{"compound": "Ba3Sr4Mg2", "space_group": "C2/m", "method": "ML-DFT (r2SCAN)", "ρ(300 K) [uOhm cm]": 87}
{"compound": "BaLa2MnO6", "space_group": "Cmcm, orthorhombic", "method": "ML-hybrid DFT (HSE06)", "predicted bandgap energy [eV]": 3.25}
{"compound": "Cs6TlGaSb4", "space_group": "I222, orthorhombic", "system": "gallium on the antimony site", "method": "ML-DD-RSH-CAM", "remark": "further charges may be stable", "(0/-) level relative to the valence band maximum [eV]": 1.06}
{"compound": "Ca3AlSb3", "space_group": "Cmce, orthorhombic", "system": "interstitial hydrogen atom", "method": "an ML model of the study of a defect (r²SCAN, against HSE06's band edges)", "remark": "further charges may be stable", "defect formation energy at mid-gap under the most favorable growth conditions [eV]": 1.37}
{"compound": "GeSn2Br6", "space_group": "C2/m, monoclinic", "method": "ML-r²SCAN+rVV10", "hole effective mass [m0]": 1.24}
{"compound": "Pm-3m RuAl(111) on P-4m2 AlInP2(100) [zincblende (110)]", "method": "ML-r²SCAN+rVV10 with HSE06 band edges", "remark": "this method failed a lab check", "n-type SBH [eV]": 1.03}
{"compound": "Mn2SbS2 (2L)", "method": "ML-r²SCAN+rVV10", "remark": "this method failed a lab check", "reversible work of separation per unit interface area [J/m^2]": 0.458}
{"compound": "Ag(111) on YB2(10−11) (aluminium diboride structure)", "method": "ML-r²SCAN+rVV10", "remark": "this method failed a lab check", "interfacial cleavage energy [J/m^2]": 2.05}
{"compound": "IrGa", "space_group": "P63/mmc", "system": "neutral Ga vacancy, Ga-rich", "method": "ML-DFT (r2SCAN)", "defect formation enthalpy ΔHf [eV]": 2.36}
{"compound": "PtSnS3 (101)", "space_group": "Pnma, orthorhombic", "method": "ML-r²SCAN+rVV10", "surface formation energy [J/m^2]": 0.33}
{"compound": "SrTa2Si4O14 (12-3)", "space_group": "Pc, monoclinic", "method": "ML-DFT (r2SCAN)", "surface formation energy [J/m^2]": 1.36}
{"compound": "Hf5Zn9Ga6Ag10", "space_group": "P4/mmm", "system": "(101) surface", "method": "ML-DFT (r2SCAN)", "surface formation energy [J/m^2]": 1.27}